According to ML-DFT (r2SCAN), Pd on BP(001) has an interfacial energy σ of -0.28 J/m².
According to ML-r²SCAN+rVV10, P213 ZrOS(100) on P63mc CdS(0001)A (remark: this method failed a lab check) has an ideal work of separation of 1.44 J/m².
At the ML-HSE06, on the structure from r²SCAN level, HoOCl (space group R-3m) shows an ε∞ (HSE06) of 3.36.
According to ML-HSE06 with spin–orbit coupling, In0.25Ga0.75As0.8125P0.1875/MgS on In0.32Ga0.68As(110) (remark: this method failed a lab check) has a ΔEv (In₀.₂₅Ga₀.₇₅As₀.₈₁₂₅P₀.₁₈₇₅ relative to MgS) of 2.40 eV.
According to ML-r²SCAN+rVV10, the (001) facet of Y₂MgFeC (space group P4/mmm) has a specific surface energy of 1.56 J/m².
According to ML-r²SCAN+rVV10, the neutral magnesium vacancy in Sr₃MgBe₅As₆ (space group P31m) (Mg-rich) has a formation energy E_f of 2.21 eV.
According to ML-DFT (r2SCAN), a dilute In impurity in zinc (space group Fm3̄m) has a solution energy E_sol (elemental solute reference) of 0.52 eV.
According to ML-DFT (r2SCAN), Cu₅AuGe₅BO₁₈ (space group P1) has a bulk modulus K of 61 GPa.
At the ML-DFT (r2SCAN) level, the (11-1) surface of Ca2VRuO8 (space group C2/m) shows a specific surface energy of 0.49 J/m².
According to ML-DFT (r2SCAN), RbK₂Cu₃As₂ (space group R3̄m) has an electronic contribution to the dielectric constant from r2SCAN of 6.82.
At the ML-DFT (r2SCAN) level, Zn2Ge (space group P4/nmm) shows a formation energy from the elements of 0.12 eV per atom.
At the ML-hybrid DFT (HSE06) level, substitutional zirconium on the silicon site in X1-LSO (remark: further charges may be stable) shows an E(0/-1) - E_VBM of 5.89 eV.